These calculated values have been blurred a little, so none is exact

| Formula | Symmetry | Case | Theory | Remark | Result |
|---|---|---|---|---|---|
| monoclinic ZrO2 | P21/c | defect pair of a Ge substitutional on Zr and a Cl substitutional on O | approximate hybrid DFT (HSE06) | Cl_O–Ge_Zr(+5) may not be converged; the host may rearrange around Cl_O–Ge_Zr(+5); the host may rearrange around Cl_O(+3) | binding energy (positive if they attract) (Cl_O(+3) + Ge_Zr(+1) + h⁺ → Cl_O–Ge_Zr(+5)) 0.95 eV |
| diamond cubic Si | Fd-3m | C on Si's site next to C on Si's site | approximate hybrid DFT (HSE06) | - | binding energy (positive if they attract) (C_Si(0) + C_Si(0) → C_Si–C_Si(0)) -2.02 eV |
| alpha-quartz SiO2 | - | defect pair of the Cu interstitial and a Ga substitutional on Si | approximate hybrid DFT (HSE06) | the host may rearrange around Ga_Si–Cu_i(-2); the host may rearrange around Cu_i(-1) | binding energy (positive if they attract) (Ga_Si(-1) + Cu_i(-1) → Ga_Si–Cu_i(-2)) 0.14 eV |
| monoclinic HfO2 | P21/c | C on O's site next to W on Hf's site | approximate hybrid DFT (HSE06) | C_O–W_Hf can rearrange into a lower defect | binding energy (positive if they attract) (C_O(-1) + W_Hf(+1) → C_O–W_Hf(0)) 3.77 eV |
| β-Ga2O3 | C2/m | C on O's site next to C on O's site | approximate hybrid DFT (HSE06) | - | binding energy (positive if they attract) (C_O(-1) + C_O(0) → C_O–C_O(-1)) 2.81 eV |
| alpha-Al2O3 | - | defect pair of a Mg substitutional on Al and a C substitutional on Al | approximate hybrid DFT (HSE06) | - | binding energy (positive if they attract) (between neutral defects) 5.07 eV |
| GaN | - | defect pair of a Cd substitutional on Ga and a Be substitutional on Ga | approximate hybrid DFT (HSE06) | - | binding energy (positive if they attract) (Fermi level at mid-gap) -0.43 eV |
| wurtzite AlN | P63mc | Ge on Al's site next to S on N's site | approximate hybrid DFT (HSE06) | - | binding energy (positive if they attract) (Fermi level at the valence band's top) -0.81 eV |